1. orthorhombic LiBaAlTe3 in #63: ML-r2SCAN+rVV10 mean κ_lat at 300 K with no phonon–isotope scattering (r2SCAN phonon BTE) 1.11 W/(m K)
2. trigonal ZnGeWO6 in #149, (0001) slab: ML-r2SCAN VBM depth below vacuum 7.61 eV
3. cubic LaMg(100)/rhombohedral KLaO2(0001) stack: ML-r2SCAN+rVV10 with HSE06 band edges (remark: this method failed a lab check) electron Schottky barrier 3.76 eV
4. P63/mmc Sr(0001) on Pm-3m KZnF3(100): ML-r2SCAN+rVV10 with HSE06 band edges (remark: this method failed a lab check) electron Schottky barrier 0.54 eV
5. orthorhombic ordered Cd0.75Mg0.25S in #39, In at the Cd position: ML-HSE06 (remark: further charges may be stable) (+/0) level relative to the valence band maximum 2.66 eV
6. monoclinic K2Cr2US6 in #12: ML-PBEsol rigidity modulus 25.3 GPa
7. Ti2Pd contact on InGaAs2(110): ML-r2SCAN specific interfacial energy 0.19 J/m2
8. BePd contact on Ge(111): ML-r2SCAN with HSE06 band edges (remark: this method failed a lab check) electron Schottky barrier 0.64 eV